Machine-learning estimates, not calculations

SnO(001) (P4/nmm) covered by AgScSe2(10-14) (P-3m1) by estimated r2SCAN+rVV10 -> work of separation (WoS) 0.7 J/m²
P3121 AlAsO4(01-12) on P42/mnm ZnSb2O6(101) by estimated r2SCAN+rVV10 -> work of separation (WoS) 1.5 J/m²
LiPb(10-11) (R-3m) covered by CoB(001) (Pnma) by estimated r2SCAN+rVV10 -> work of separation (WoS) 2.2 J/m²
CdAs2O6(10-10) (P-31m) covered by SrZrN2(10-14) (R-3m) by estimated r2SCAN+rVV10 -> work of separation (WoS) 1.7 J/m²
RbCaF3(100) (Pm-3m) covered by ZrRu(110) (Pm-3m) by estimated r2SCAN+rVV10 (remark: this method failed a lab check: work of separation) -> work of separation (WoS) 1.2 J/m²
TbVO4(100) (I4_1/amd) covered by PtCoO2(01-12) (R-3m) by estimated r2SCAN+rVV10 (remark: this method failed a lab check: work of separation) -> work of separation (WoS) 1.2 J/m²
Pmmn Ag3Sn(021) on Pna21 BeSiN2(100) by estimated r2SCAN+rVV10 (remark: this method failed a lab check: work of separation) -> work of separation (WoS) 1.7 J/m²
NbTe4(100) (P4/mcc) covered by Ni2In3(01-11) (P-3m1) by estimated r2SCAN+rVV10 -> work of separation (WoS) 0.9 J/m²
Sr2ZnN2(001) (I4/mmm) covered by Pb(100) (Fm-3m) by estimated r2SCAN+rVV10 (remark: this method failed a lab check: work of separation) -> work of separation (WoS) 0.7 J/m²
W(110)/ZrSi(210) interface by estimated r2SCAN+rVV10 (remark: this method has passed no lab check, and failed one on pairs that react) -> interfacial cleavage energy 4.1 J/m²
Hf(0001)/B-ended ReB2(0001) interface by estimated r2SCAN+rVV10 (remark: this method has passed no lab check, and failed one on pairs that react) -> interfacial cleavage energy 5.1 J/m²
Fm-3m InTe(111) on Cmcm ScGe2(021) by estimated r2SCAN+rVV10 -> work of separation (WoS) 1.2 J/m²